1. (001)-oriented CdGe$_{2}$Li$_{4}$Se$_{8}$Zn surface (P$\bar{4}$2m): ML-DFT (r2SCAN) ionization potential (IP) 5.06 eV
2. interface between Ca$_{3}$Pt and SiO$_{2}$: ML-DFT (r2SCAN) (remark: a learned potential made the glass; this method failed a lab check) effective work function (EWF) 2.96 eV
3. GdO$_{4}$RbTi (P$\bar{4}$2$_{1}$m): ML-DFT (r2SCAN) electron effective mass 0.95 mₑ
4. V3Al on amorphous ZrO2: ML-DFT (r2SCAN) (remark: a learned potential made the glass) rigid work of separation 2.94 J/m²
5. Ba$_{9}$Cu$_{4}$Ni$_{2}$Pd$_{9}$ (P6$_{3}$mc): ML-hybrid DFT (HSE06) predicted electronic band gap 0.00 eV
6. Hg$_{3}$Ni$_{5}$Si$_{2}$Y$_{3}$Zn (Pm): ML-DFT (r2SCAN) plasma frequency ω$_{p}$ 3.63 eV
7. CoGa$_{2}$GeNi$_{2}$ (Cmmm): ML-DFT (r2SCAN) G-modulus 75 GPa
8. CrMg$_{7}$O$_{7}$ (P4/mmm): ML-DFT (r2SCAN) G-modulus 121 GPa
9. Ac5SnGeBi5Te8 (P3m1), (0001) surface: ML-DFT (r2SCAN) specific surface energy 0.19 J/m²
10. interface between crystalline Al$_{3}$Ta and HfO$_{2}$, interfacial oxygen 7 nm⁻²: ML-DFT (r2SCAN) (remark: a learned potential made the glass; this method failed a lab check) effective work function (EWF) 3.55 eV
11. Ag$_{9}$N$_{10}$PdTa$_{12}$ (Pmm2): ML-DFT (r2SCAN) predicted electronic band gap 0.00 eV
12. film of Co$_{3}$B on AlGaN$_{2}$(10$\bar{1}$0): ML-r²SCAN with HSE06 band edges (remark: this method failed a lab check) n-type barrier height 1.86 eV
13. CaIn$_{5}$Ni$_{2}$ (Immm): ML-DFT (r2SCAN) incompressibility 69 GPa
14. AlAuNd (Pnma): ML-DFT (r2SCAN) enthalpy of formation -0.81 eV/atom
15. amorphous Al41Hf37Zr22 oxynitride with 8% N: ML-DFT (r2SCAN) (remark: a learned potential made the glass) static dielectric constant ε$_{0}$ 16.6
16. AsBiCaO$_{9}$Sc$_{2}$Sr (P$\bar{1}$): ML-DFT (r2SCAN) static ε$_{r}$ 31.6